Estimates, from a fitted model

# ML-estimated Debye characteristic temperature [kelvin]; ML-estimated formation energy [eV/atom]
K2MgBr2O12N2 is 288 -0.83
Ni0.06Au0.94 is 169 0.04
Rh0.84Ru0.16 is 482 0.01
GdCdCuTe3 is 173 -0.85
B3Pd4Zn is 325 -0.30
TbBPt3 is 275 -0.89
CaSr2GaN3 is 372 -0.85
SrGeP is 301 -0.80
C8H20As14Na is 200 0.13
Ti2AlC0.57N0.43 is 728 -0.95
CrK3As2 is 192 -0.47
SbAsPd is 278 -0.38
SnZnSr (Pnma) is 264 -0.51
SnAg2Sm6MgS13 is 272 -1.76
Au3FeRb8O4 (P2_12_12_1) is 151 -0.97
Zr2KAs2 (I4/mmm) is 257 -1.03
Al3As2 is 360 -0.38
MoCoSb is 330 -0.11
Ca0.68Sr0.32Pd3P is 233 -0.85
Sb2Se is 202 -0.15
Mn2Sb0.92Sn0.08 is 243 -0.11
AlFe2 is 494 -0.21
In2Cr6SrTe13 is 190 -0.52
Ba2YCu4S8 is 275 -1.23
BBrF is 143 -1.45
Si1.86Mo5P1.14 is 436 -0.42
Zn0.99In0.01 is 333 -0.06
Pd2HoAg10 is 228 -0.16
Nd2CuRuO6 is 393 -2.45
HoCd3 is 213 -0.33
K5S3 (I4/mcm) is 243 -1.24
Sn3CoAs3 is 278 -0.17